Estimates, from a fitted model

Each compound, then its ML-estimated energy gap [electron volts]
LiAgTe0.95S0.05, 1.26
Ag4SbTe2Se, 0.64
CuGa0.91Y0.09Se2, 1.69
Ce2ZnSe2O2, 2.11
Rb2Tb2Ti3O10, 3.35
Mg(BrO3)2 (magnesium bromate) (P2_1), 5.49
InAg8PS8, 1.79
SrRh2As2O9 (Cmc2_1), 2.12
V2Ge2GaO8, 1.83
Sr0.98Ca0.02Cd2Sb2, 0.39
Cd0.5In2.25Ag0.25O0.12S3.88, 1.95
SeZnSO, 2.43
SrAl2S4 (strontium thioaluminate), 4.96
K2AgSnSe3.4S0.6, 1.84
Os0.95Ce0.05S2, 1.75
Tl2S3 (dithallium trisulfide), 1.67
Rb2CaCr2O8, 2.60
Na3KSe2, 2.51
NaYSe2, 3.23
Cs2Mo7Cl2O15, 1.25
Sr2GeSe2S2, 2.65
TlIn0.15Sc0.85P2S7, 2.35
Sn3AsO5F, 2.72
SrH4(InO3)2, 4.19